Values estimated by a neural network for known or invented materials (not simulated directly)

We ran ML-r²SCANh on ScTaO4 (scandium tantalum oxide) [No. 52] (remark: without LO-TO splitting) and found that its highest-frequency Γ mode without LO–TO splitting is 876 cm-1.
We ran ML-r²SCAN+rVV10 with HSE06 band edges on Pnma LaInO3(110) on P-31m BaSb2O6(11-20), fit 2 and found that its hole barrier from LaInO3 into BaSb2O6 is 1.23 eV.
When a RhGa contact to InGaP2 (110) is calculated with ML-r²SCAN, the energy per unit interface area is 0.83 J/m^2.
When the (102) surface of Hf3Pt2CuIn2Bi [I-4m2] is calculated with ML-r²SCAN, the γ_surf is 1.71 J/m^2.
We ran ML-r²SCAN on NdTiSb4Ir [No. 12] and found that its Drude plasma frequency is 3.08 eV.
When Y2Al2CoCuGe3 [No. 160] is calculated with ML-r²SCAN, the modulus of rigidity (G) is 67 GPa.
We ran ML-r²SCAN on NiRh on amorphous HfO2 with 2 O/nm² between them (remark: a learned potential made the glass; this method failed a lab check) and found that its gate electrode EWF is 4.91 eV.
When the (01-12) facet of Mg-Fe-Ga compound MgFe4Ga [No. 164] is calculated with ML-r²SCAN, the vacuum work function is 4.08 eV.
When P6/mmm YGa2(10-11) on Pm-3m ThRh3(110), fit 3 is calculated with ML-r²SCAN+rVV10 (remark: this method failed a lab check), the interfacial work of separation is 3.84 J/m^2.
We ran ML-HSE06+D3 on TeS2 [No. 164] (remark: without LO-TO splitting) and found that its highest-frequency Γ mode without LO–TO splitting is 317 cm-1.
We ran ML-r²SCAN+rVV10 on Bi (0001) deposited on TiSi-terminated Ti5Si3 (10−11) (Mn5Si3 type) (remark: this method failed a lab check) and found that its interfacial work of separation is 1.47 J/m^2.
We ran ML-HSE06 + SOC on the GaAsSb (Sb content 50%)–In0.6875Ga0.3125As0.1875P0.8125 heterointerface, pseudomorphic on GaSb(001) (remark: this method failed a lab check) and found that its hole barrier from GaAs0.5Sb0.5 into In0.6875Ga0.3125As0.1875P0.8125 is 0.49 eV.
When ZrPdAu [Pnma] is calculated with ML-r²SCAN, the predicted bandgap energy is 0.00 eV.
When Lu8Hf5O22 [Amm2] is calculated with ML-r²SCAN0, the total (electronic + ionic) dielectric constant is 12.5.
We ran ML-r²SCAN on a-Fe44B31P17Co8 (remark: a learned potential made the glass) and found that its dens. is 6.46 g cm⁻³.
We ran ML-r²SCAN+rVV10 with HSE06 band edges on a PtSi (011)/RbTmO2 (0001) Schottky contact (remark: this method failed a lab check; 4f levels left out) and found that its electron Schottky barrier is 4.41 eV.